Predictions of a model fitted to DFT for possibly hypothetical materials:

Crystal & Space group & Method & Total (electronic + ionic) dielectric constant \\
\hline
Ag$_9$IrO$_{12}$Re$_2$ & P4$_1$22 & ML-r²SCAN & 14.7 \\
GeK$_2$MgTe$_4$ & I-42m & ML-r2SCAN and r2SCAN+rVV10 & 9.4 \\